K2Ag2GeBr6 in C2/m
functional: ML-r2SCAN+rVV10
hole effective mass: 1.18 mₑ

Li4SnSiO6 in C2
functional: ML-r2SCAN
hole effective mass: 2.71 mₑ

BaW2O7 in P-1
functional: ML-r2SCAN
hole effective mass: 4.3 mₑ

Mg2Ta2NbCu2O11 in P212121
functional: ML-r2SCAN
hole effective mass: 19.8 mₑ

BaBi2S4 in Cmcm
functional: ML-r2SCAN+rVV10
hole effective mass: 0.80 mₑ

K3PbS3 in P2_13
functional: ML-r2SCAN+rVV10
hole effective mass: 9.8 mₑ

Mg5TeSe4 in C2/m
functional: ML-r2SCAN
hole effective mass: 0.67 mₑ

Sr2ZrTi2Sn2O10 in C2
functional: ML-r2SCAN
hole effective mass: 1.16 mₑ

BaMn2SbP in Cmcm
functional: ML-r2SCAN
hole effective mass: 0.77 mₑ

ZrPO4·H2O in P-1
functional: ML-r2SCAN
hole effective mass: 5.6 mₑ

SrPbGa2O6 in P-1
functional: ML-r2SCAN
hole effective mass: 5.0 mₑ

Ge2InAlSe3S in Pm
functional: ML-r2SCAN
hole effective mass: 0.59 mₑ